Values estimated by a neural network for possibly hypothetical materials (not first-principles results).

We ran ML-r2SCAN with HSE06 band edges on F_O in strontium tin oxide (SrSnO3) (space group Pnma, orthorhombic) (remark: further charges may be stable) and found that its transition level above valence band (+1/0) is 3.53 eV. We ran ML-r2SCAN+U and HSE06 on CoO2Ra (space group P3_121, trigonal) and found that its electronic permittivity is 4.05. When NiO7Si2Sr2 (space group C2/c, monoclinic) (T = 300 K) is calculated with ML-r2SCAN meta-GGA, the isotopically pure lattice thermal conductivity is 2.30 W/(m K). When a Sc3RuC4/gallium antimonide (110) stack is calculated with ML-r2SCAN meta-GGA, the interface energy is 0.07 J/m². When F6GaMnTh (space group I-4, tetragonal) (T = 300 K) is calculated with ML-r2SCAN+U, the isotopically pure lattice thermal conductivity is 0.91 W/(m K). We ran ML-r2SCAN+rVV10 on phosphorene monolayer in contact with antimony(0001) and found that its unrelaxed work of separation is 0.31 J/m². We ran ML-HSE06+SOC on In0.625Al0.375P/Al0.375Ga0.625As on GaAs(110) (remark: this method failed a lab check) and found that its hole barrier from the first layer into the second is -0.38 eV. We ran ML-r2SCAN meta-GGA on BiFInSr (space group P4/nmm, tetragonal) and found that its formation energy is -1.79 eV per atom. We ran ML-r2SCAN meta-GGA on Mg11Zn24BeO36 (space group Fmm2) (remark: without LO-TO splitting) and found that its highest zone-center phonon is 647 cm⁻¹. We ran ML-DD-RSH-CAM on Lu on Pr's site in Pr2Si2S7 (space group P-1) (remark: further charges may be stable; 4f levels left out) and found that its transition level above valence band (0/-1) is 3.22 eV. When Ir2O7Si2 (space group P2_1, monoclinic) is calculated with ML-r2SCAN meta-GGA, the shear modulus is 86 GPa. When the In0.625Ga0.375As0.1875P0.8125/Cd0.6875Mg0.3125S0.125Se0.875 heterojunction, coherently strained to (001)-oriented InP is calculated with ML-HSE06+SOC (remark: this method failed a lab check), the electron barrier from the first layer into the second is -0.02 eV.